| formula | space group | system | functional | remark | result |
|---|---|---|---|---|---|
| LaAu5S4 | Ibca | - | ML-r2SCAN+rVV10 | - | bulk modulus B_0 49.9 GPa |
| HfFeSiRu2 | P4/mmm | (001) surface | ML-DFT (r2SCAN) | - | γ_surf 2.55 J m⁻² |
| LaAlxSc1−xO3 (x = 0.25)/KxAg1−xNbO3 (x = 0.5) heterostructure (substrate: BaTiO3(001)) | - | - | an ML model of a dielectric-dependent hybrid with spin–orbit coupling | this method failed a lab check | valence band offset ΔE_v (positive if lower in K0.5Ag0.5NbO3) -0.40 eV |
| CuPd(110) on BeAl2O4(100) (olivine structure) | - | - | ML-r2SCAN+rVV10 with HSE06 band edges | - | n-type barrier height 5.52 eV |
| W2PdAs | P-6m2 | - | ML-DFT (r2SCAN) | - | formation energy per atom 0.03 eV atom⁻¹ |
| Pb2GeTe2Se2 | P2_1/m, monoclinic | (10-1) surface | ML-r2SCAN+rVV10 | - | ionisation energy 4.80 eV |
| Fm-3m TiN(100) on Fm-3m CaTe(100) | - | - | ML-r2SCAN+rVV10 with HSE06 band edges | this method failed a lab check | n-type barrier height 0.42 eV |
| amorphous SiO2/HfO2 with an oxide layer of 50% Li and 50% Yb | - | - | ML-DFT (r2SCAN) | a learned potential made the glass; this method failed a lab check; the HfO2 is largely crystalline | change in threshold voltage -0.653 V |
| amorphous Sb59Sc23Al18 oxide | - | - | an ML model of a learned potential | - | specific mass 4.22 g/cm³ |
| Sb | Cmce | dilute Ir solute | ML-r2SCAN+rVV10 | - | solution energy relative to the elemental solute 0.61 eV |
| ThGa2Co5Ir | I4mm | - | ML-DFT (PBEsol) | - | formation energy per atom -0.28 eV atom⁻¹ |
| LiCuGa2Se4 | I-42m, tetragonal | - | ML-DFT (r2SCAN) | - | CBM effective mass 0.138 m0 |